Machine-learning estimates, not calculations

At the surrogate HSE06 level, Re substituting for Ga directly beside H at an interstitial site in InGaZnO4 in P2/m (an ordered alloy) (remark: shallow levels aren't counted) shows a +2/+1 transition level relative to the CBM (downward) of 0.58 eV.
At the surrogate HSE06 level, one Fe atom in an interstitial position with a single Sn atom replacing Hf as its nearest neighbour in monoclinic HfO2 in P21/c (remark: shallow levels aren't counted) shows a ε(+2/+1) measured down from the conduction band edge of 3.31 eV.